# Surrogate-model predictions for real and hypothetical materials (not calculations)

Calculations on the In(101)/Al<sub>2</sub>O<sub>3</sub>(100) (β-gallia structure) interface with ML-r²SCAN+rVV10 (remark: this method failed a lab check) yield a work of separation of 0.36 J/m2.
Calculations on the Os(0001)/Sr-terminated SrVO<sub>3</sub>(001) (cubic perovskite type) interface with ML-r²SCAN+rVV10 (remark: this method failed a lab check) yield a work of separation of 1.20 J/m2.
With ML-r²SCAN+rVV10, we obtain for the Cu(001)/MgSiN<sub>2</sub>(100) (β-NaFeO2 type) interface (remark: this method failed a lab check) a work of separation of 1.93 J/m2.
With ML-r²SCAN+rVV10, we obtain for Ir(001) on BN(110) (zinc blende structure) (remark: this method failed a lab check) a work of separation of 2.53 J/m2.
With ML-r²SCAN+rVV10, we obtain for Pd(111) on Ni2Si(100) (Co2Si structure) (remark: this method failed a lab check) a work of separation of 3.74 J/m2.
With ML-r²SCAN+rVV10, we obtain for the Ti(0001)/WB(110) (α-MoB type) interface (remark: this method failed a lab check) a work of separation of 5.03 J/m2.
With ML-r²SCAN+rVV10, we obtain for the Li(110)/CaTiO<sub>3</sub>(100) (orthorhombic perovskite type) interface (remark: this method failed a lab check) a work of separation of 1.55 J/m2.
Calculations on the Ni(111)/HfN(001) (rock salt type) interface with ML-r²SCAN+rVV10 (remark: this method failed a lab check) yield a work of separation of 3.69 J/m2.
Calculations on the Pd(111)/WO<sub>3</sub>(001) (monoclinic tungsten trioxide type) interface with ML-r²SCAN+rVV10 (remark: this method failed a lab check) yield a work of separation of 0.68 J/m2.
Calculations on the Cu(111)/C-terminated Ti<sub>3</sub>AlC(001) (antiperovskite type) interface with ML-r²SCAN+rVV10 (remark: this method failed a lab check) yield a work of separation of 3.12 J/m2.
Calculations on Ta(110) on PdCoO2(01−11) (delafossite structure) with ML-r²SCAN+rVV10 (remark: this method failed a lab check) yield a work of separation of 4.42 J/m2.
Calculations on the Ir(001)/Ta<sub>3</sub>N<sub>5</sub>(011) (pseudobrookite type) interface with ML-r²SCAN+rVV10 (remark: this method failed a lab check) yield a work of separation of 2.44 J/m2.
Calculations on the Al(111)/B-terminated TiB<sub>2</sub>(0001) (aluminium diboride type) interface with ML-r²SCAN+rVV10 (remark: this method failed a lab check) yield a work of separation of 3.46 J/m2.
With ML-r²SCAN+rVV10, we obtain for Al(111) on MoB(112) (α-MoB structure) (remark: this method failed a lab check) a work of separation of 3.09 J/m2.
With ML-r²SCAN+rVV10, we obtain for the Cr(110)/Mo-terminated Mo<sub>2</sub>B(001) (CuAl2 type) interface (remark: this method failed a lab check) a work of separation of 4.88 J/m2.
With ML-r²SCAN+rVV10, we obtain for the Re(0001)/NaCl(110) (rock salt type) interface (remark: this method failed a lab check) a work of separation of 0.60 J/m2.
Calculations on Bi(0001) on PtSi(210) (MnP structure) with ML-r²SCAN+rVV10 (remark: this method failed a lab check) yield a work of separation of 0.98 J/m2.
Calculations on the Cu(001)/CaWO<sub>4</sub>(001) (scheelite type) interface with ML-r²SCAN+rVV10 (remark: this method failed a lab check) yield a work of separation of 0.61 J/m2.
With ML-r²SCAN+rVV10, we obtain for the Cu(111)/Ga<sub>2</sub>O<sub>3</sub>(0001) (corundum structure) interface (remark: this method failed a lab check) a work of separation of 1.25 J/m2.
With ML-r²SCAN+rVV10, we obtain for Ir(001) on BP(110) (zinc blende structure) (remark: this method failed a lab check) a work of separation of 4.05 J/m2.
With ML-r²SCAN+rVV10, we obtain for the Zr(0001)/YTaO<sub>4</sub>(010) (M′-fergusonite type) interface (remark: this method failed a lab check) a work of separation of 1.91 J/m2.
Calculations on the Pb(111)/ScN(001) (rock salt type) interface with ML-r²SCAN+rVV10 (remark: this method failed a lab check) yield a work of separation of 0.71 J/m2.
With ML-r²SCAN+rVV10, we obtain for CuZn(110) on CaCO3(10−14) (calcite structure) (remark: this method failed a lab check) a work of separation of 0.52 J/m2.
Calculations on the Ga(010)/LaGaO<sub>3</sub>(100) (orthorhombic perovskite type) interface with ML-r²SCAN+rVV10 (remark: this method failed a lab check) yield a work of separation of 1.22 J/m2.
With ML-r²SCAN+rVV10, we obtain for Re(0001) on ZrN(001) (rock salt structure) (remark: this method failed a lab check) a work of separation of 3.20 J/m2.
With ML-r²SCAN+rVV10, we obtain for Rh(001) on Sr-ended SrSnO3(010) (orthorhombic perovskite structure) (remark: this method failed a lab check) a work of separation of 1.18 J/m2.
Calculations on the Zn(0001)/SrVO<sub>3</sub>(110) (cubic perovskite type) interface with ML-r²SCAN+rVV10 (remark: this method failed a lab check) yield a work of separation of 0.65 J/m2.
Calculations on CuAu(101) on HfO2(210) (polar orthorhombic hafnia structure) with ML-r²SCAN+rVV10 (remark: this method failed a lab check) yield a work of separation of 1.07 J/m2.
Calculations on the Cr(110)/BeAl<sub>2</sub>O<sub>4</sub>(101) (olivine type) interface with ML-r²SCAN+rVV10 (remark: this method failed a lab check) yield a work of separation of 1.84 J/m2.
Calculations on the Pd(001)/VB(101) (CrB type) interface with ML-r²SCAN+rVV10 (remark: this method failed a lab check) yield a work of separation of 4.40 J/m2.
With ML-r²SCAN+rVV10, we obtain for Pd(001) on OsB2(110) (ruthenium diboride structure) (remark: this method failed a lab check) a work of separation of 4.15 J/m2.
With ML-r²SCAN+rVV10, we obtain for the Rh(111)/ZnGa<sub>2</sub>O<sub>4</sub>(001) (spinel type) interface (remark: this method failed a lab check) a work of separation of 1.44 J/m2.